Compound; Symmetry; Method; Remark; Result
amorphous Co63Zr27B10; -; ML-r2SCAN meta-GGA; "a learned potential made the glass; the modulus is about 15% above a fully relaxed glass's"; Young's modulus (Y) 128 GPa
Ba8Sr4C3N12; C2/m; ML-r2SCAN meta-GGA; -; me* 0.75 m₀